# Machine-learning estimates for known or invented materials

| compound | theory | remark | modulus of elasticity [GPa] |
|---|---|---|---|
| Si0.8Ta0.2O1.53N0.38 glass | ML-r2SCAN+rVV10 | a learned potential made the glass | 92 |
| La0.54Hf0.46O0.96N0.52 glass | ML-r2SCAN+rVV10 | a learned potential made the glass | 98 |
| P82La10Zr8 glass | ML-DFT-r2SCAN | a learned potential made the glass; the modulus is about 15% above a fully relaxed glass's | 56 |
| HfO2-Bi2O3-TiO2 glass (molar ratio 59.3:16.3:24.4) | ML-r2SCAN+rVV10 | a learned potential made the glass | 105 |
| Ta61Co29N10 glass | ML-DFT-r2SCAN | a learned potential made the glass; the modulus is about 15% above a fully relaxed glass's | 171 |
| TeO2-GeO2-TiO2 glass (molar ratio 60:22:18) | ML-r2SCAN+rVV10 | a learned potential made the glass | 54 |
| glassy Cu42Zr23Zn21Si14 | ML-DFT-r2SCAN | a learned potential made the glass; the modulus is about 15% above a fully relaxed glass's | 107 |
| amorphous Mg62Mo21Ni17 | ML-DFT-r2SCAN | a learned potential made the glass; the modulus is about 15% above a fully relaxed glass's | 65 |